| formula | space group | case | functional | remark | result |
|---|---|---|---|---|---|
| amorphous hafnium barium oxynitride (Hf₀.₆₉Ba₀.₃₁O₀.₆₉₂N₀.₆₆₅) | - | - | ML-r2SCAN+rVV10 | a learned potential made the glass | density ρ 8.1 g/cm^3 |
| TaNb₆Ru (101) | I4/mmm | - | ML-RPBE | - | H adsorption energy (RPBE) -0.8 eV |
| amorphous La56Fe44 oxynitride with 15% N | - | - | ML-r2SCAN with HSE06's shift | a learned potential made the glass; this method failed a lab check | predicted Tauc band gap 3.6 eV |
| In₂AsP(110) contacted by ScGa | - | - | ML-DFT (r2SCAN) | - | specific interfacial energy -0.7 J m⁻² |
| BaSrCdAs₂ | Cmc2₁ | - | ML-r2SCAN+rVV10 | - | electron effective mass m* 0.20 m_e |
| Sb | R-3m | dilute Mn solute | ML-r2SCAN+rVV10 | - | solution energy E_sol (elemental solute reference) 0.6 eV |
| amorphous B35W36Mo16Co13 | - | - | ML-DFT (r2SCAN) | a learned potential made the glass; the modulus is about 15% above a fully relaxed glass's | elastic modulus (E) 271 GPa |
| InP/Hg0.125Cd0.875S on GaSb(001) | - | - | ML-HSE06 + SOC | this method failed a lab check | barrier height for holes going from InP to Hg₀.₁₂₅Cd₀.₈₇₅S 0.7 eV |
| Nd₄Zr₃O₁₂ | P1 | Zrᵢ center | ML-hybrid DFT (HSE06) | further charges may be stable; 4f levels left out | (+1/0) level relative to the valence band maximum 4.7 eV |
| NaLaVO₄ | P4/nmm | - | ML-DFT (r2SCAN) | - | hole eff. mass 8 m_e |
| LaPt₄P | P6/mmm | - | ML-DFT (r2SCAN) | - | shear modulus 59 GPa |
| Ag₂GaScSe₄ | P1 | - | ML-hybrid DFT (HSE06) | without LO-TO splitting | highest phonon wavenumber at q = 0 (without LO–TO splitting) 291 cm⁻¹ |
| Lu₀.₉Al₀.₁O₁.₅/GaN insulator-semiconductor interface | - | - | ML-r2SCAN with hybrid band edges | a learned potential made the glass; this method failed a lab check | conduction band offset (Lu₀.₉Al₀.₁O₁.₅ minus GaN) 1.4 eV |
| Ca₃NbAlGeAu₅ | Cm | - | ML-DFT (r2SCAN) | - | ω_p 2.8 eV |
| amorphous Sb oxynitride with 40% N | - | - | an ML model of a learned potential | - | density ρ 5.0 g/cm^3 |
| RbLiZnS₂ (104) | I4̄m2 | - | ML-r2SCAN+rVV10 | - | surface formation energy 0.5 J m⁻² |
| Li₂SrGeS₄ (001) | I4̄2m | - | ML-DFT (r2SCAN) | - | surface formation energy 0.5 J m⁻² |
| ordered GaSb₀.₁₂₅P₀.₈₇₅ | F4̄3m | Va_{Sb} center, defect formation energy minimized over growth conditions | ML-r2SCAN with HSE06 band edges | further charges may be stable | formation energy ΔE_f with the Fermi level at the center of the bandgap 2.0 eV |
| TiTaN3 | Pnma | (001) surface | ML-RPBE | - | S adsorption energy (RPBE) 0.1 eV |
| La₄Ir₃Ge | Pmm2 | - | ML-DFT (r2SCAN) | - | formation energy per atom -0.8 eV atom⁻¹ |
| Nb₂AlC(0001)/monoclinic ZrO₂(110) interface | - | - | ML-r2SCAN+rVV10 with HSE06 band edges | this method failed a lab check | Schottky barrier to the conduction band 0.9 eV |
| Sr₂Ta₂O₇(010) on a Cu₂O(111) substrate | - | - | ML-r2SCAN+rVV10 with HSE06 band edges | - | barrier height for holes going from Sr₂Ta₂O₇ to Cu₂O -3.0 eV |
| gurimite (barium orthovanadate) | - | migration of the Ba vacancy, ion charge: 2, path: the easiest | ML-r2SCAN on a learned potential's paths | - | migration barrier 1.2 eV |
| CdSe(0001) contacted by ScGa₃ | - | - | ML-DFT (r2SCAN) | - | specific interfacial energy -0.5 J m⁻² |
| CaLa6Ti5O20 | P1 | - | ML-DFT (r2SCAN) | - | average linear thermal expansivity at T = 300 K 10 ppm/°C |
| KDy2CuO4 | P-3m1 | - | ML-r2SCAN+U | - | electron effective mass m* 1.0 m_e |
| Fd-3m ZnAl2O4(110) on R-3m CaCN2(01-12) | - | - | ML-r2SCAN+rVV10 | this method failed a lab check | interface separation energy 1.2 J m⁻² |
| bilayer TaTe4I | - | - | ML-r2SCAN+rVV10 | this method failed a lab check | separation work 0.29 J m⁻² |
| Si0.21875Ge0.78125/Si0.90625Ge0.09375 on Si0.625Ge0.375(110) | - | - | ML-HSE06 + SOC | this method failed a lab check | barrier height for holes going from Si₀.₂₁₈₇₅Ge₀.₇₈₁₂₅ to Si₀.₉₀₆₂₅Ge₀.₀₉₃₇₅ 0.6 eV |
| BaLaPd₂As₂ | P3̄m1 | - | ML-DFT (r2SCAN) | - | ω_p 3.3 eV |
| Fr₂CdH₄ | Pnma | Va_{H} center | ML-r2SCAN with HSE06 band edges | further charges may be stable | (0/-1) level relative to the valence band maximum 3.5 eV |
| Al₀.₅Ga₀.₅As₀.₀₆₂₅P₀.₉₃₇₅/AlAs₀.₆₈₇₅Sb₀.₃₁₂₅ heterostructure, (001) orientation, at the in-plane lattice constant of GaAs | - | - | ML-HSE06 + SOC | this method failed a lab check | barrier height for electrons going from Al₀.₅Ga₀.₅As₀.₀₆₂₅P₀.₉₃₇₅ to AlAs₀.₆₈₇₅Sb₀.₃₁₂₅ 0.1 eV |